Surrogate-model predictions for possibly hypothetical materials:

formula & symmetry & case & method & work function [eV] \\
\hline
Th6FeNi2 & P-62m & (20-21) surface & ML-r²SCAN & 3.2 \\
Gd4GaTe3 & P2_1/m, #11 & (001) surface & ML-r2SCAN+rVV10 & 3.3 \\
Lu3Nb6Te7Se6 & P1, #1 & (001) surface & ML-r²SCAN & 4.3 \\
OsSb3 & Im-3, #204 & (211) surface & ML-r²SCAN & 4.6 \\